| crystal | theory | valence band offset Ev(CaTiO3) − Ev(Lu2Sn2O7) [eV] |
|---|---|---|
| CaTiO3(100) on a Lu2Sn2O7(110) substrate | ML-r²SCAN+rVV10 with HSE06 band edges | -0.02 |